Values estimated by a neural network

* Co(0001)/1L-SnSe: ML-r²SCAN+rVV10 with HSE06 band edges (remark: this method failed a lab check) electron barrier 0.7 eV
* monolayer α-In2Se3 (tetrahedral In down) on TiN(110): ML-r²SCAN+rVV10 with HSE06 band edges (remark: this method failed a lab check) electron barrier 0.3 eV
* NbC(100)/1L-PtS2: ML-r²SCAN+rVV10 with HSE06 band edges (remark: this method failed a lab check) electron barrier 0.7 eV
* monolayer WSSe (S side down) on PdBi2: ML-r²SCAN+rVV10 with HSE06 band edges (remark: this method failed a lab check) electron barrier 0.3 eV
* Mg(10-10)/1L-antimonene: ML-r²SCAN+rVV10 with HSE06 band edges (remark: this method failed a lab check) electron barrier 0.7 eV
* monolayer SnSe2 on Mo(110): ML-r²SCAN+rVV10 with HSE06 band edges (remark: this method failed a lab check) electron barrier 0.5 eV
* Ti3C2Cl2/1L-SnSe: ML-r²SCAN+rVV10 with HSE06 band edges (remark: this method failed a lab check) electron barrier 1.3 eV
* 1T-TaSe2/1L-BiOI: ML-r²SCAN+rVV10 with HSE06 band edges (remark: this method failed a lab check) electron barrier 0.2 eV
* monolayer MoSSe (S side down) on Au(111): ML-r²SCAN+rVV10 with HSE06 band edges (remark: this method failed a lab check) electron barrier 0.4 eV
* Cu(110)/1L-PdS2: ML-r²SCAN+rVV10 with HSE06 band edges (remark: this method failed a lab check) electron barrier 0.6 eV
* CuZn(110)/1L-WS2: ML-r²SCAN+rVV10 with HSE06 band edges (remark: this method failed a lab check) electron barrier 0.6 eV
* NbC(100)/1L-ZrS2: ML-r²SCAN+rVV10 with HSE06 band edges (remark: this method failed a lab check) electron barrier 0.3 eV